Rough figures, taken from calculations and perturbed at random.

Entry for a pair made of a W substitutional on Hf and a C substitutional on O in monoclinic HfO2 (remark: C_O–W_Hf can rearrange into a lower defect): approximate r²SCAN lowest energy found at a separation of 3.92 Å relative to the nearest-neighbor pair (charge state 0) = about 3.39 eV.
We report the approximate r²SCAN with HSE06 band edges p-type SBH for LuB2 in contact with GaN(000-1) (remark: this method failed its lab check) as about 4.27 eV.
The short answer is that the approximate HSE migration barrier for 3D percolation for interstitial H diffusion in cubic GaAs (F-43m, zinc-blende, -1 charge state) is about 1.16 eV.
With exchange and correlation described by approximate dielectric-dependent hybrid with spin–orbit coupling, the electron barrier from the first layer into the second layer for the La0.5Bi0.5ScO3–KTaO3 heterointerface on a (001) La0.5Bi0.5ScO3 substrate (remark: this method failed a lab check: barrier for electrons) is -0.89 eV.
Entry for Ta migration by the vacancy mechanism in Mo (Im-3m, bcc, on Mo's site, paired with a vacancy of Mo): approximate r²SCAN activation energy for diffusion = 4.9 eV.
This section concerns the Ti host with Ge solute at T = 850 K, whose free energy change per solute atom on segregation from the bulk to grain boundaries in approximate r²SCAN is -0.57 eV.
The approximate HSE prediction for the relative energy of an interstitial in bulk silicon (main interface site as zero) of Li in an interfacial interstitial site of the Ge-on-Si(001) heterostructure (at a coverage of 1.69 × 10¹⁴ atoms cm⁻²) is -0.03 eV.
In the approximate HSE06 (VASP, unrelaxed, k points: 2) description of Ga for Ge in plane 1 (site 4, with 3 Ti, 2 Ge and 1 Si as neighbours) at a contact of amorphous Ti0.50(Si,Ge)0.50 on Si0.5Ge0.5, sample 9, the electron Schottky barrier shift Δφ_Bn is about 0.29 eV.
In the case of Ta migration by the vacancy mechanism in TiO2 (I41/amd, anatase, on Ti's site, paired with a vacancy of Ti, charge -3) (remark: The r2SCAN search in 96 sites also met a path whose top is at only about 2.3 eV), the barrier to migration in the [1 0 0] direction from approximate r²SCAN is about 2.31 eV.
For B for Ge in plane 2 (site 2, with 4 Ge as neighbours) at a contact of amorphous Ti0.50Ge0.50 on Ge, sample 1, the electron Schottky barrier shift Δφ_Bn at the approximate HSE06 with spin–orbit coupling level of theory is 0.15 eV.
We report the approximate HSE06 with spin–orbit coupling electron barrier from the first layer into the second layer for the GaAs0.5P0.4375Sb0.0625–Ge heterointerface on a (110) GaAs substrate (remark: this method failed a lab check: barrier for electrons) as about -0.17 eV.
Note on Ge in place of Si at the interface of GaP on Si(001) (0.84×10¹⁴ per cm²): E_seg (from bulk Si) with approximate r²SCAN is -0.1 eV.
